Learned estimates of DFT results for known or invented materials (not calculations)

With ML-r2SCAN+rVV10, we obtain for YMg2In4PN8 (space group I-42m) an estimated dE_g^dir/d ln V of -4.87 eV.
With ML-r2SCAN + SOC, we obtain for HgRh2O4 (space group P-3c1) a valence-band linear Rashba/Dresselhaus spin-splitting coefficient of 0.0000 eV Å.